Estimates from a network trained on simulations (not simulated directly):

1. tetragonal Sc<sub>16</sub>Ga<sub>4</sub>Cu<sub>3</sub>Au<sub>9</sub> (P4/mmm, No. 123): ML-r2SCAN formation energy per atom -0.70 eV/atom
2. AlRuO4 (P21/c), (10-1) surface, from the bulk band edges: ML-r2SCAN VBM depth below vacuum 7.22 eV
3. Ge<sub>0.38</sub>Se<sub>0.34</sub>Sb<sub>0.28</sub> glass: ML-r²SCAN+rVV10 (remark: a learned potential made the glass) Young's modulus (Y) 34.1 GPa
4. amorphous Ge60Zn16Ga17P7 oxide: ML-r²SCAN+rVV10 (remark: a learned potential made the glass) mass density ρ<sub>m</sub> 4.19 g/cm^3
5. triclinic PdCr<sub>2</sub>O<sub>6</sub> (P-1, No. 2): ML-HSE06 clamped-ion dielectric permittivity ε(∞) 6.59
6. (111) tetragonal Ba<sub>3</sub>In<sub>3</sub>Cu<sub>2</sub>Ge<sub>2</sub>O<sub>8</sub> surface (P4/m, No. 83): ML-r2SCAN specific surface energy 0.58 J m⁻²
7. monoclinic ZrGe<sub>2</sub>O<sub>6</sub> (C2/c, No. 15), yttrium-for-zirconium substitution: ML-HSE06 (remark: further charges may be stable) E(+1/0) - E<sub>VBM</sub> 0.85 eV
8. SiGe channel with an amorphous P<sub>2</sub>O<sub>5</sub> dielectric: ML-r²SCAN with hybrid band edges (remark: a learned potential made the glass; this method failed a lab check) electron injection barrier 4.05 eV
9. LaScO3/KSbO3 on SrTiO3(001): an ML model of a dielectric-dependent hybrid with spin–orbit coupling (remark: this method failed a lab check) conduction band lineup (KSbO<sub>3</sub> measured from LaScO<sub>3</sub>) -4.04 eV
10. orthorhombic Y<sub>2</sub>Rh<sub>5</sub>W (Pbam, No. 55): ML-r2SCAN bare plasma frequency ω<sub>pl</sub> 3.30 eV
11. tetragonal TeO<sub>2</sub> (101) on cubic GaAs (110): ML-r²SCAN+rVV10 with HSE06 band edges valence band lineup (TeO<sub>2</sub> measured from GaAs) -2.40 eV
12. junction between Ba<sub>0.5</sub>Sr<sub>0.5</sub>HfO<sub>3</sub> and KTa<sub>0.5</sub>Sb<sub>0.5</sub>O<sub>3</sub>, pseudomorphic on SrSnO<sub>3</sub>(001): an ML model of a dielectric-dependent hybrid with spin–orbit coupling (remark: this method failed a lab check) valence band lineup (Ba<sub>0.5</sub>Sr<sub>0.5</sub>HfO<sub>3</sub> measured from KTa<sub>0.5</sub>Sb<sub>0.5</sub>O<sub>3</sub>) 0.02 eV